# Output of a DFT surrogate for possibly hypothetical materials

We ran ML-r2SCAN meta-GGA on SrCa₃Si₂ [P2₁/m] and found that its splitting of the top two valence bands is 0.021 eV. When Ta₂Nb₄Mo [P-1] is calculated with ML-r2SCAN meta-GGA, the average interband contribution to Im(ε) in the 800–2500 nm range is 28.5.